Estimates, from a fitted model

# ML-estimated forbidden gap [electronvolts]; ML-estimated modulus of elasticity [gigapascals]; ML-estimated thermal conductivity [W/(m K)]
Cs3KNdI6Cl is 4.2, 15.4, 0.404
MgSn$_{0.6}$Ge$_{0.4}$P$_2$ is 2.0, 79, 7.8
Li$_{0.7}$Ag$_{0.3}$SbTe$_2$ (Fm$\bar{3}$m) is 0.49, 43.7, 0.58
KSe0.92O0.08 is 1.8, 20.6, 0.69
KHoS0.5O1.5 is 4.7, 113, 3.46
Bi6IS10O3 is 1.1, 53, 0.73
copper iron oxide (Cu$_{0.99}$Fe$_{0.01}$O) is 1.5, 91, 6.6
Mg$_4$In$_2$Te$_2$S$_5$ is 2.7, 45.6, 1.63
cadmium nickel bismuth selenide (CdNi$_2$Bi$_2$Se$_4$) is 0.57, 58, 1.27
praseodymium aluminum hafnium oxide (Pr$_{1.9}$Al$_{0.1}$Hf$_2$O$_7$) is 5.1, 232, 1.92
ZnBrI is 4.5, 19.5, 1.05
terbium niobium bismuth sulfide (TbNb$_2$BiS$_8$) is 1.1, 67, 1.05
C$_{0.95}$Sn$_{0.05}$ is 3.7, 516, 213
Rb2Sn2S5 is 2.4, 28.7, 0.99
rubidium yttrium tungsten oxide (RbYW$_3$O$_8$) is 1.1, 188, 3.92
CoC$_2$(SeP)$_2$ (C2/m) is 1.6, 41.3, 5.9
lanthanum bismuth tungsten oxide (LaBiW$_2$O$_9$) is 3.4, 107, 1.29
calcium niobium oxide (CaNb$_4$O$_{11}$) is 3.7, 142, 2.46
cesium tungsten bromide (Cs$_3$W$_2$Br$_9$) is 2.1, 18.6, 0.72
Ag$_{1.99}$Te$_{0.98}$Se$_{0.02}$ is 0.10, 38.5, 0.310
In0.66Sb1.34Se0.3 is 0.53, 40.9, 1.42
titanium zirconium selenide (TiZr$_2$Se$_6$) is 0.41, 55, 2.92
K$_3$La$_2$I$_3$Cl$_6$ is 4.8, 23.9, 0.69
zinc sodium indium selenide (ZnNaInSe$_3$) is 2.4, 34.3, 1.29